Machine-learning estimates, not calculations

Cmcm TaB(010) on Pnnm CuSe2(101); ML-estimated r²SCAN+rVV10; work of separation 4.7 J/m²
Cmcm ScGe(001) on Fm-3m Au(110); ML-estimated r²SCAN+rVV10; work of separation 2.5 J/m²